Estimates, from a fitted model

For each compound: ML-estimated formation enthalpy [eV/atom]; ML-estimated bulk modulus [GPa]; ML-estimated Debye temperature [K]
Cd1 N2: 0.29 67 290
Co2 La5 (C2/c, monoclinic): -0.12 32 150
Eu1 O4 Y2: -3.76 130 420
Br1 H4 S4 V1: -0.44 15 220
Al2 Gd3: -0.43 55 240
tantalum trifluoride (TaF3): -2.91 51 260
NbAl1.49Cu0.51: -0.45 160 530
Sb5 Tb1: -0.43 49 200
Ag1 Cs3 Hg1 Mo2 O9: -1.76 35 180
N3 Sr4 (R-3m, rhombohedral): -0.70 59 280
Cu1 In3: -0.03 56 190
Ge4 Li15: -0.34 29 420
F6 H1 Na1 Zr1: -3.29 28 310
Br3 H12 Pr1 S6: -0.56 13 190
O9 Rb2 Si4 (P-3c1, trigonal): -2.99 90 550
Ba1 Cs1 F3: -3.64 37 220
EuPRb5CO7 (P-1): -2.29 36 230
La4CdS: -0.83 48 190
I3Sc: -1.40 14 130
As1 Fe2 Hf1: -0.49 170 360
SbSeCl: -0.56 26 170
La1 Mo6 O8 (R-3, rhombohedral): -1.98 160 430
Br2 Ge1 O1: -1.10 10 140
Al5Bi3Gd6O21: -3.11 140 410
Bi1 Cu1 I5: -0.36 13 110
Ge24 Zr5: -0.34 100 380
Ca2 Ge5 Y5: -0.89 68 330
RbLa3HO3F5: -3.69 72 310
Ba2 Cd1 F14 Os2: -2.69 43 250
Zn5Si: 0.00 80 300
K2 La3 Mn2 N1 O11: -2.64 90 380